# Predictions of a model fitted to DFT for known or invented materials (not calculations)

[ML-r²SCAN with HSE06 band edges] barium tungsten oxide-II, Nb-on-W substitution, in the growth that favours it most (remark: further charges may be stable): formation energy (EF = Eg/2) = 0.68 eV
[ML-r²SCAN with HSE06's shift] a-B0.55Y0.45O1.5 (remark: a learned potential made the glass; this method failed a lab check): predicted Tauc optical gap = 6.41 eV